Q: What does ML-r2SCAN give for SnV2O7 in P21 (at 300 K)?
A: The upper cut-off frequency enclosing 90% of the integrated spectral thermal conductivity κ(ω) is 310 cm⁻¹.